Learned estimates of DFT results for known or invented materials (not first-principles results).

Within ML-r2SCAN+rVV10, amorphous Si87Hf13 oxide (remark: a learned potential made the glass) is found to have a density of 2.95 g/cm³.

K3TaSb2B6O18 (Pc) was studied in ML-r2SCAN, where its electronic permittivity by r2SCAN equals 2.82.

Within an ML model of a learned potential, Ga25Sb25Te50 glass is found to have a density of 5.56 g/cm³.

Within ML-HSE06 + spin-orbit coupling, Hg0.625Cd0.375Se0.3125Te0.6875/Cd0.25Mg0.75Te on InSb(110) (remark: this method failed a lab check) is found to have an electron barrier from the first layer into the second of 1.70 eV.